Estimates, from a fitted model

# ML-estimated melting point [K]
Mo10O29: 1100
LaNa2Br5 (Pnma): 820
Rb2TeH6: 530
GaCl2F5: 370
Mn2Ge: 1200
Tl2SiAg2Se6 (P-3): 800
GaH9C3: 290
CdP: 1000
rubidium hexabromoplatinate(IV) (Rb2PtBr6): 800
Y26As8In9 (P4/mbm): 1900
RhTa: 2600
MnGaI3Br2: 600
beryllium arsenide (Be3As2) (Fm-3m): 1800
selenium(II) bromide (SeBr2): 380
Ba0.38Sr0.62F2: 1600
HfBBr3Cl4: 460